Neural-network predictions for known or invented materials.

We ran ML-r2SCAN meta-GGA on an amorphous SiO$_2$–HfO$_2$ dielectric stack incorporating a layer of Ho–Gd–O with cation fractions of 75% Ho and 25% Gd (remark: a learned potential made the glass; this method failed a lab check; the HfO2 is largely crystalline) and found that its gate threshold voltage shift is -0.367 V. We ran ML-r2SCAN meta-GGA on Mg4SrAu2 (space group R-3m) and found that its compression modulus is 48.3 GPa. We ran ML-r2SCAN meta-GGA on Be$_2$Si$_2$SbN$_3$ (space group C2, No. 5) and found that its E$_f$ is -0.79 eV per atom. When 1L BiOCl supported on Cd(0001) is calculated with ML-r²SCAN+rVV10, the work of separation without relaxation is 0.31 J/m².